{"formula": "W(110) on LaOBr(001) (matlockite structure)", "xc": "ML-r²SCAN+rVV10 with HSE06 band edges", "electron barrier height [eV]": 1.36}
{"formula": "MgV3Cu7BiO16", "sg": "Cc", "case": "at 300 K", "xc": "ML-r²SCAN+U", "monoisotopic lattice thermal conductivity [W/(m K)]": 1.33}
{"formula": "Ga6Ge5", "sg": "I-42d", "case": "Co on Ge's site", "xc": "ML-DD-RSH-CAM", "remark": "further charges may be stable", "(+/0) level relative to the valence band maximum [eV]": 0.01}
{"formula": "Ir1 Rh2 Sn3 Y3", "sg": "P-62m", "case": "(11-20) face", "xc": "ML-DFT-PBEsol", "workfunction [eV]": 3.77}